Rough figures, taken from calculations and perturbed at random

Task: estimate the approximate HSE06 result for As on N's site next to Mn on Ga's site in wurtzite GaN (space group P63mc).
Answer: transition level for +1/0 relative to the VBM 1.07 eV

Task: estimate the approximate HSE06 result for a single Ti atom replacing Al directly beside the Ge-on-Al substitution in α-Al2O3 (remark: some electrons of Ge_Al–Ti_Al(-3) may be the host's own).
Answer: ε(-2/-3) above the valence band maximum 7.71 eV

Task: estimate the approximate HSE06 result for substitutional C on the O site and one Sn atom in place of a host Hf atom on neighbouring sites in monoclinic HfO2 (space group P21/c).
Answer: +4/+2 ionization level above the VBM 2.16 eV